Estimated by a model fitted to DFT

{"compound": "Y2O3", "system": "mobile interstitial Mn [+1], bixbyite", "method": "ML-estimated r2SCAN", "hopping barrier for long-range diffusion [eV]": 0.8}
{"compound": "wurtzite ZnO", "system": "interstitial Te atom in the +2 charge state", "method": "ML-estimated HSE06", "migration energy [eV]": 0.87}
{"compound": "Al2O3", "space_group": "R-3c", "system": "Mo interstitial [0], corundum", "method": "ML-r2SCAN", "migration barrier [eV]": 2.47}
{"compound": "ZrSiO4", "space_group": "I41/amd", "system": "Cl_O + V_O complex in the +1 charge state, zircon-type", "method": "ML-predicted r2SCAN", "rate-limiting migration barrier [eV]": 4.1}